# Properties predicted by machine learning for real and hypothetical materials

When a neutral O vacancy in PbO in Pbcm (O-rich) is calculated with ML-r2SCAN+rVV10, the defect formation energy is 3.71 eV.
When a V_O^× center in tetragonal AcPO4 in I41/a (O-rich regime) is calculated with ML-DFT (r2SCAN), the defect formation energy is 5.23 eV.
When a V_Sc^× center in orthorhombic BiScS3 in Pnma (Sc-rich regime) is calculated with ML-r2SCAN+rVV10, the defect formation energy is 8.16 eV.
When a V_N^× center in rhombohedral Be4ZrN4 in R3m (N-rich regime) is calculated with ML-DFT (r2SCAN), the defect formation energy is 3.75 eV.
We ran ML-DFT (r2SCAN) on a neutral Sr vacancy in Sr4Te6O19 in I23 (Sr-rich) and found that its defect formation energy is 9.47 eV.
When a V_Ta^× center in trigonal ZnTa2O6 in P-31m (Ta-rich regime) is calculated with ML-DFT (r2SCAN), the defect formation energy is 15.08 eV.
We ran ML-DFT (r2SCAN) on a V_Nb^× center in rhombohedral YCrNbO7 in R-3 (Nb-rich regime) and found that its defect formation energy is 14.50 eV.
When a V_Sr^× center in orthorhombic Sr2Zn3Sc5 in Ibam (Sr-rich regime) is calculated with ML-DFT (r2SCAN), the defect formation energy is 1.90 eV.